A fitted model's guesses for known or invented materials

With ML-r²SCAN, we obtain for monoclinic Be2Si2As3P (C2, #5) (remark: without LO-TO splitting) a top zone-centre optical mode of 573 cm^-1. With ML-r²SCAN+rVV10, we obtain for orthorhombic Cu2MnSnTe2Se2 (Fmm2, #42) (remark: without LO-TO splitting) a top zone-centre optical mode of 218 cm^-1. With ML-PBEsol+U, we obtain for tetragonal TbYIrRuO7 (P4_2/mnm, #136) (remark: without LO-TO splitting) a top zone-centre optical mode of 715 cm^-1. Calculations on monoclinic Sc4Te5S (C2/m, #12) with ML-r²SCAN (remark: without LO-TO splitting) yield a top zone-centre optical mode of 288 cm^-1. Calculations on tetragonal HgCd4Se5 (I-4, #82) with ML-r²SCAN (remark: without LO-TO splitting) yield a top zone-centre optical mode of 189 cm^-1. With ML-HSE06, we obtain for trigonal Ba3La2O6 (P-3m1, #164) (remark: without LO-TO splitting) a top zone-centre optical mode of 511 cm^-1. With ML-r²SCAN, we obtain for Gd4AlC3 (P63/mmc) (remark: without LO-TO splitting) a top zone-centre optical mode of 554 cm^-1. With ML-r²SCANh, we obtain for TiNbSeO5N (Cc) (remark: without LO-TO splitting) a top zone-centre optical mode of 1119 cm^-1.